BeAl2SnP4 in Pm | ML-r²SCAN shifted to the HSE06 gap | refractive index at 589 nm: 3.17
Ba5Bi2O10 in Cc | ML-r²SCAN shifted to the HSE06 gap | refractive index at 589 nm: 2.08